Predictions of a model fitted to DFT for materials that may not exist (not calculations).

Crystal & Space group & Case & Method & Remark & Result \\
\hline
tetragonal Cd2GaTe4Zn & I-42m & - & ML-r2SCAN+rVV10 & without LO-TO splitting & highest Γ-point phonon frequency 186 cm^-1 \\
monoclinic O9S3Yb & P2/c & - & ML-hybrid DFT (HSE06) & - & estimated bandgap 1.38 eV \\
glassy Ta2O5-B2O3 (molar ratio 66:34) & - & - & ML-r2SCAN with HSE06's shift & a learned potential made the glass; this method failed a lab check & estimated Tauc gap 4.82 eV \\
triclinic C8H15FN6O4S & P-1 & - & ML-r2SCAN+rVV10 & - & average electron effective mass 8.2 m₀ \\
hexagonal O6SnTi2 & P63/mcm & - & ML-r2SCAN+rVV10 & - & average electron effective mass 0.77 m₀ \\
Ca3Al2As4 & C2/c & V on Al's site, in the growth that favours it most & ML-r2SCAN with HSE06 band edges & further charges may be stable & formation energy with the Fermi level at midgap 0.55 eV \\
palladium (Pd) & - & dilute La impurity & ML-DFT (r2SCAN) & - & solution energy E_sol (elemental solute reference) -2.61 eV \\
monolayer PbI2 in contact with Bi(0001) & - & - & ML-r2SCAN+rVV10 & - & work of separation without relaxation 0.21 J/m^2 \\
monoclinic MnS7Sc4 & Cm & Ce on the Sc site & ML-r2SCAN+rVV10 with HSE06 band edges & further charges may be stable & ε(0/+) − Ev 0.82 eV \\
Cu(111) on Si2N2O(010) (sinoite structure) & - & - & ML-r2SCAN+rVV10 with HSE06 band edges & - & n-type SBH 4.25 eV \\
monoclinic Ca3IrSn3 & C2/m & - & ML-DFT (r2SCAN) & - & E_form -0.70 eV/atom \\
Na2Y2Ti4ZnO13 & P1 & at 300 K & ML-DFT (r2SCAN) & - & isotope-pure lattice thermal conductivity (LTC) 2.55 W/mK \\
CuGa15Sc16O48 & P31m & - & ML-hybrid DFT (HSE06) & - & estimated bandgap 2.47 eV \\
monoclinic CaInS3Se2 & P21/c & - & ML-r2SCAN and r2SCAN+rVV10 & - & electronic dielectric constant 6.87 \\
orthorhombic FeKO10Si4 & P21212 & - & ML-r2SCAN+U & - & estimated bandgap 3.53 eV \\
cubic AuNNb3 & Pm-3m & - & ML-r2SCAN+rVV10 & - & bulk modulus B0 237 GPa \\
Tm on Ga2AsP(001) & - & - & ML-DFT (r2SCAN) & - & interface energy -3.56 J/m^2 \\
Ca3LaMg8 & R3m & - & ML-DFT (r2SCAN) & - & intraband plasma frequency 3.30 eV \\
cubic HgMg30Se32Zn & Pm-3m & - & ML-r2SCAN+rVV10 & - & bulk modulus B0 70 GPa \\
monoclinic Ag3Ba2Mg2NaO16P4 & C2/c & - & ML-DFT (r2SCAN) & - & static dielectric constant 10.9 \\
cubic Al2InZn & Fm-3m & (110) surface plane & an ML model of the study of adsorption in HSE06+D4 (starting from r2SCAN's structures) & - & adsorption energy E_ads of H2O calculated using HSE06 with the D4 dispersion correction -0.50 eV \\
cubic antimonic oxide (Sb2O5) & Fm-3m & (311) surface plane & ML-DFT (r2SCAN) & - & E_surf 1.12 J/m^2 \\
orthorhombic strontium difluoride (SrF2) & Pnma & S on the F site, at the chemical potential limit most favorable to the defect & ML-r2SCAN with HSE06 band edges & further charges may be stable & formation energy with the Fermi level at midgap 2.53 eV \\
rhombohedral Fe9NbTa2 & R-3m & (01-18) surface plane & ML-DFT (r2SCAN) & - & work function 4.21 eV \\
rhombohedral Br5Ca3N3Zr2 & R-3m & - & ML-hybrid DFT (HSE06) & - & electronic dielectric constant 4.45 \\
tetragonal La2N6SrTa2 & I4/mmm & - & ML-DFT (r2SCAN) & - & bulk modulus B0 149 GPa \\
orthorhombic InS(010) on top of tetragonal CuAlS2(101) & - & - & ML-r2SCAN+rVV10 & this method failed a lab check & work of interfacial separation 0.83 J/m^2 \\
rhombohedral BiCs2F3H8Pb2Te3 & R3m & - & ML-optB86b-vdW & - & E_form -0.84 eV/atom \\
monoclinic GeO28Se8Sr2 & P21/c & - & ML-DFT (r2SCAN) & - & estimated bandgap 3.43 eV \\
Rh(001) on an YVO4(110) substrate & - & - & ML-r2SCAN+rVV10 with HSE06 band edges & - & n-type SBH 0.69 eV \\
hexagonal B53TaY27 & P-6m2 & - & ML-DFT (r2SCAN) & - & estimated bandgap 0.00 eV \\
amorphous SiO2/HfO2 with an oxide layer of 75% Nb and 25% Ga & - & - & ML-DFT (r2SCAN) & a learned potential made the glass; this method failed a lab check; the HfO2 is largely crystalline & threshold voltage shift -0.093 V \\